Estimated by a model fitted to DFT

Task: estimate the surrogate HSE result for a pair made of fluorine at an interstitial site and vanadium at an interstitial site in bixbyite In₂O₃ (Ia3̄, no. 206).
Answer: binding energy (positive if they attract) (Fermi level at the conduction band's bottom) 0.8 eV

Q: What does estimated HSE give for N on S's site next to P on Mo's site in 2H-MoS2 (P63/mmc)?
A: The binding energy (positive if they attract) (Fermi level at the conduction band's bottom) is -0.4 eV.

Q: What does surrogate HSE give for a nearest-neighbor Ge_Zn–Sc_Zn pair in wurtzite ZnO (P6₃mc, no. 186) (remark: shallow levels aren't counted)?
A: The transition level above valence band (+2/+1) is 1.95 eV.

Q: What does ML-predicted r²SCAN give for diffusion of titanium-site lanthanum via titanium vacancies in rock-salt TiN?
A: The migration barrier is 4.17 eV.

Task: estimate the estimated HSE result for a nearest-neighbor C_O–S_O pair in wurtzite BeO (P6₃mc, no. 186) (remark: shallow levels aren't counted).
Answer: transition level above valence band (-1/-2) 4.79 eV

Q: What does ML-estimated HSE give for a nearest-neighbor O_Se–Ta_Zn pair in zinc-blende ZnSe (remark: shallow levels aren't counted)?
A: The transition level above valence band (+1/0) is 2.17 eV.

Q: What does ML-predicted HSE give for a defect pair of F on the O site and K on the Ti site in rutile (TiO₂)?
A: The binding energy (positive if they attract) (between neutral defects) is 3.04 eV.

Task: estimate the ML-HSE result for a nearest-neighbor Ge_La–Ti_La pair in hexagonal La₂O₃.
Answer: binding energy (positive if they attract) (between neutral defects) 1.53 eV

Q: What does ML-HSE give for N on Si's site next to Sc on Si's site in diamond cubic Si (Fd-3m)?
A: The binding energy (positive if they attract) (N_Si(0) + Sc_Si(-1) → N_Si–Sc_Si(-1)) is 1.45 eV.

Q: What does surrogate HSE give for a nearest-neighbor Al_Ge–Al_Si pair in zinc-blende SiGe (ordered alloy structure)?
A: The binding energy (positive if they attract) (between neutral defects) is -0.05 eV.

Task: estimate the ML-estimated HSE result for a nearest-neighbor Cu_Ga–Niᵢ pair in wurtzite GaN (P6₃mc, no. 186) (remark: shallow levels aren't counted).
Answer: transition level above valence band (0/-1) 1.95 eV

Q: What does ML-estimated HSE give for La migration by the interstitial mechanism in BN (F-43m) (zinc-blende, charge +3)?
A: The migration barrier is 2.95 eV.

Q: What does surrogate HSE give for a nearest-neighbor Hf_Ga–In_Ga pair in zinc-blende GaP (F4̄3m, no. 216)?
A: The binding energy (positive if they attract) (Hf_Ga(+1) + In_Ga(0) → Hf_Ga–In_Ga(+1)) is 0.03 eV.

Task: estimate the estimated HSE result for a nearest-neighbor Be_C–Be_C pair in cubic diamond (C).
Answer: binding energy (positive if they attract) (Be_C(-2) + Be_C(-1) → Be_C–Be_C(-3)) -1.48 eV

Q: What does ML-HSE give for a nearest-neighbor Ga_Ge–Mnᵢ pair in diamond-cubic Ge (Fd3̄m, no. 227)?
A: The binding energy (positive if they attract) (Fermi level at mid-gap) is 0.72 eV.

Q: What does ML-HSE give for S migration by the vacancy mechanism in ZrSiO4 (I41/amd) (zircon-type, on O's site, paired with a vacancy of O, charge 0)?
A: The migration barrier is 4.17 eV.

Q: What does surrogate HSE give for a nearest-neighbor B_Ga–N_O pair in monoclinic Ga₂O₃?
A: The binding energy (positive if they attract) (B_Ga(0) + N_O(+4) → B_Ga–N_O(+4)) is 1.21 eV.

Task: estimate the estimated r²SCAN result for Cuᵢ diffusion in 4H-SiC (neutral).
Answer: migration barrier 1.2 eV

Q: What does ML-estimated HSE give for a nearest-neighbor As_Si–Y_Si pair in low quartz (SiO₂)?
A: The binding energy (positive if they attract) (As_Si(+1) + Y_Si(-1) → As_Si–Y_Si(0)) is 1.57 eV.

Task: estimate the ML-estimated HSE result for a nearest-neighbor Hf_Al–P_O pair in theta-Al₂O₃.
Answer: binding energy (positive if they attract) (Hf_Al(+1) + P_O(+4) → Hf_Al–P_O(+5)) -1.57 eV

Q: What does ML-r²SCAN give for Nᵢ diffusion in orthorhombic YF₃ (-1 charge state)?
A: The migration barrier is 0.8 eV.

Task: estimate the ML-HSE result for Mg on Hf's site next to W on Si's site in HfSiO4 (I41/amd) (remark: shallow levels aren't counted).
Answer: transition level above valence band (0/-1) 4.26 eV

Task: estimate the ML-predicted HSE result for a nearest-neighbor C_N–Sn_Si pair in beta-Si₃N₄ (P6₃/m, no. 176).
Answer: binding energy (positive if they attract) (C_N(-1) + Sn_Si(0) → C_N–Sn_Si(-1)) 0.16 eV

Q: What does ML-HSE give for a vacancy of O next to interstitial Li in rutile SnO2 (P42/mnm)?
A: The binding energy (positive if they attract) (v_O(+2) + Li_i(+1) → v_O–Li_i(+3)) is -0.67 eV.

Q: What does surrogate HSE give for a nearest-neighbor C_W–Zn_W pair in tungstenite (WS₂) (P6₃/mmc, no. 194) (remark: shallow levels aren't counted)?
A: The transition level above valence band (-2/-3) is 1.24 eV.

Task: estimate the ML-predicted r²SCAN result for Cr migration by the interstitial mechanism in SnO (P4/nmm) (tetragonal, charge 0).
Answer: migration barrier 0.78 eV

Task: estimate the ML-estimated r²SCAN result for Wᵢ diffusion in zinc-blende GaSb (+1 charge state).
Answer: migration barrier 1.12 eV

Q: What does surrogate HSE give for a nearest-neighbor N_O–Si_O pair in baddeleyite-type HfO₂ (remark: shallow levels aren't counted)?
A: The transition level above valence band (+1/-1) is 3.52 eV.

Task: estimate the ML-predicted r²SCAN result for Mnᵢ diffusion in α-quartz GeO₂ (+1 charge state).
Answer: migration barrier 0.3 eV

Task: estimate the ML-HSE result for a defect pair of S on the As site and Zn on the B site in cubic BAs.
Answer: binding energy (positive if they attract) (between neutral defects) 3.05 eV

Q: What does ML-HSE give for a nearest-neighbor Si_As–Mnᵢ pair in zinc-blende AlAs (remark: shallow levels aren't counted)?
A: The transition level above valence band (0/-1) is 1.98 eV.

Task: estimate the surrogate HSE result for a nearest-neighbor As_O–Nᵢ pair in tetragonal SrTiO₃ (remark: shallow levels aren't counted).
Answer: transition level above valence band (+4/+2) 1.62 eV